Surrogate-model predictions

rutile SnO2, 1NN complex of the N_O substitutional defect with substitutional Cl on the O site
functional: ML-HSE06
remark: shallow levels aren't counted
position of the +1/0 level above the VBM: 1.82 eV